ML-r2SCAN+rVV10 predicts that BeAu5VSb3 in Pmm2, #25 has a predicted Eg of 0.00 eV.
ML-r²SCAN predicts that LaW3 in P63cm, #185 has a room-temperature resistivity of 61 μΩ-cm.
ML-r²SCAN gives Pt2GaGe in Pmmn a ħω_p of 6.53 eV.
ML-r²SCAN predicts that amorphous Au55Ge45 oxynitride with 24% N (remark: a learned potential made the glass) has a predicted Eg (with band tails) of 1.98 eV.
ML-DD-RSH-CAM predicts that Rh replacing Y (Rh(Y)) in Al5Y3O12 in Ia-3d, #230 (remark: further charges may be stable) has a (0/+1) level relative to the valence band maximum of 2.02 eV.
an ML model of a dielectric-dependent hybrid + SOC predicts that the junction between PbZrxGe1−xO3 (x = 0.25) and AgTaxSb1−xO3 (x = 0.75) on a (001) KTa0.5Nb0.5O3 substrate (remark: this method failed a lab check) has a CBO (second layer − the first layer) of 0.04 eV.
ML-r2SCAN+rVV10 predicts that the (001) facet of Ca4As2O in I4/mmm, #139 (from the bulk band edges) has a VBM depth below vacuum of 3.78 eV.
ML-RPBE predicts that the (111) surface of RuZn in P4/nmm has an Ead of H using RPBE of -0.38 eV.
ML-HSE06 gives a-Y31.4Si8.4O53N7.2 (remark: a learned potential made the glass) a predicted Eg (with band tails) of 4.26 eV.
ML-r2SCAN with HSE06 band edges gives Cr3Ge in contact with Cd2SeTe(110) (remark: this method failed a lab check) a ΦBn of -0.15 eV.
ML-r²SCAN gives IrRbNa2O6 in Fm-3m, #225 a hole effective mass mh* of 5.4 m₀.
ML-r2SCAN with HSE06 band edges gives F replacing O (F(O)) in V3LaO9 in P21/m, #11 (remark: further charges may be stable) a (0/+1) level relative to the valence band maximum of 2.46 eV.
ML-r2SCAN+U gives Hf5S12 in P4332, #212 a bulk modulus B of 36.9 GPa.
ML-r2SCAN+U+rVV10 predicts that Al2CuCl8 in P21/c, #14 has a heat of formation of -1.45 eV atom⁻¹.
ML-HSE06 predicts that a Rb self-interstitial (Rb(i)) in DyRbSe2 in R-3m, #166 (remark: further charges may be stable; 4f levels left out) has a (0/+1) level relative to the valence band maximum of 2.71 eV.
ML-r2SCAN+rVV10 gives bilayer P2Se3 (remark: this method failed a lab check) a reversible work of separation per unit interface area of 0.267 J m⁻².